Estimated by a model fitted to DFT

| crystal | space group | system | theory | remark | result |
|---|---|---|---|---|---|
| ordered Hf₀.₅Zr₀.₅O₂ | Pc | titanium replacing hafnium paired with phosphorus replacing oxygen, ordered alloy structure | ML-estimated HSE06 | shallow levels aren't counted | (5+/3+) charge transition level above the VBM 2.07 eV |
| monoclinic HfO2 | P21/c | F on O's site next to interstitial Co | ML-HSE06 | shallow levels aren't counted | (3+/2+) charge transition level above the VBM 2.48 eV |
| diamond cubic Si | Fd-3m | vanadium (V, which isn't a vacancy) on Si's site next to interstitial Cl | ML-HSE06 | shallow levels aren't counted | (2+/+) charge transition level above the VBM 0.11 eV |
| β-Si₃N₄ | - | hafnium replacing silicon paired with silver replacing silicon | estimated HSE06 | shallow levels aren't counted | (2−/3−) charge transition level above the VBM 2.94 eV |